ML estimates for possibly hypothetical materials (not simulated directly).

In(101) on SrVO3(110) (cubic perovskite structure) was studied in ML-r²SCAN+rVV10 (remark: this method failed a lab check), where its interfacial work of separation equals 0.62 J m-2.
K-terminated cubic perovskite-type KMgF3(001) covered by Pd(001) was studied in ML-r²SCAN+rVV10 (remark: this method failed a lab check), where its interfacial work of separation equals 0.43 J m-2.
Within ML-r²SCAN+rVV10, Pt3Sn(111) on Ti2N(101) (anti-rutile structure) (remark: this method failed a lab check) is found to have an interfacial work of separation of 3.62 J m-2.
cubic perovskite-type KMgF3(110) covered by K(110) was studied in ML-r²SCAN+rVV10 (remark: this method failed a lab check), where its interfacial work of separation equals 0.34 J m-2.
Mo(110) on CoO-ended PtCoO2(01−11) (delafossite structure) was studied in ML-r²SCAN+rVV10 (remark: this method failed a lab check), where its interfacial work of separation equals 3.83 J m-2.
Within ML-r²SCAN+rVV10, antifluorite-type Na2O(110) covered by TiN(001) (remark: this method failed a lab check) is found to have an interfacial work of separation of 1.18 J m-2.
Within ML-r²SCAN+rVV10, Pd(111) on Al2O3(11−20) (corundum structure) (remark: this method failed a lab check) is found to have an interfacial work of separation of 1.30 J m-2.
Within ML-r²SCAN+rVV10, Zn(0001) on OsO2(101) (rutile structure) (remark: this method failed a lab check) is found to have an interfacial work of separation of 1.40 J m-2.
rock salt-type TiC(001) covered by CuZn(110) was studied in ML-r²SCAN+rVV10 (remark: this method failed a lab check), where its interfacial work of separation equals 2.17 J m-2.
litharge-type SnO(001) covered by Cu(111) was studied in ML-r²SCAN+rVV10 (remark: this method failed a lab check), where its interfacial work of separation equals 1.26 J m-2.
Within ML-r²SCAN+rVV10, Zr-terminated aluminium diboride-type ZrB2(0001) covered by Ca(111) (remark: this method failed a lab check) is found to have an interfacial work of separation of 2.04 J m-2.
Within ML-r²SCAN+rVV10, CrB-type VB(111) covered by AgMg(110) (remark: this method failed a lab check) is found to have an interfacial work of separation of 2.59 J m-2.